Estimated by a model fitted to DFT

compound; theory; remark; work of separation [J m⁻²]
ZrW2(100) [Fd-3m]/Nb3Sn(110) [Pm-3n]; ML-estimated r2SCAN+rVV10; -; 5.78
Co(0001) [P63/mmc]/Cu2HgSiTe4(110) [I-42m]; ML-estimated r2SCAN+rVV10; this method failed a lab check: work of separation; 1.54
P63/mmc Ta2AlC(0001) on P6/mmm AlB2(10-11); ML-estimated r2SCAN+rVV10; -; 4.73
Ta2C(0001) [P-3m1]/Nd2O2Se(0001) [P-3m1]; ML-estimated r2SCAN+rVV10; this method failed a lab check: work of separation; 2.11